Estimated by a model fitted to DFT

diamond cubic Si [Fd-3m], N on Si's site next to interstitial Fe | estimated HSE06 | complex binding energy, N_Si(0) + Fe_i(+1) → N_Si–Fe_i(+1): 1.02 eV
wurtzite GaN [P63mc], substitutional P on the N site with Te at a site normally held by N as its nearest neighbour | ML-HSE06 | fixed-charge binding energy for P_N(+1) + Te_N(+2) → P_N–Te_N(+3): 0.67 eV
polar orthorhombic HfO2, complex of the Te-on-O substitution and Zr at a site normally held by Hf at nearest-neighbour separation | ML-predicted HSE06 | binding energy (positive if they attract) (between neutral defects): 0.12 eV
4H-SiC, Be_C-Li_i pair | surrogate HSE06 | binding energy (Fermi level at the valence band's top): 0.64 eV